Cs8PdI6 (space group I4/mmm) by ML-r2SCAN+rVV10 → electron density of states mass 1.62 m_e
Ba2PuSbO6 (space group P3m1) by ML-r2SCAN+U → electron density of states mass 4.6 m_e
Ac4Y2Mn3Cd2O17 (space group P1) by ML-r2SCAN → electron density of states mass 1.72 m_e
Sr3BeSnN4 (space group Pnna) by ML-r2SCAN → electron density of states mass 0.31 m_e
C2H5N3O2 (space group P2_1) by ML-r2SCAN+rVV10 → electron density of states mass 7.6 m_e
MgLa2SnS6 (space group Pnna) by ML-r2SCAN → electron density of states mass 0.51 m_e
Ba9Y2Si6O24 (space group R-3) by ML-r2SCAN+rVV10 → electron density of states mass 0.75 m_e
K10Pu3Mg3Pt2O20 (space group P2_1) by ML-r2SCAN → electron density of states mass 12.1 m_e
MnSb2S4 (space group C2/m) by ML-r2SCAN+rVV10 → electron density of states mass 0.93 m_e
LaYH2S2 (space group P-6m2) by ML-r2SCAN → electron density of states mass 0.73 m_e
Ni3ScU2O9 (space group Cm) by ML-r2SCAN+U → electron density of states mass 11.7 m_e
Au2Se2S (space group Pcca) by ML-r2SCAN+rVV10 → electron density of states mass 0.86 m_e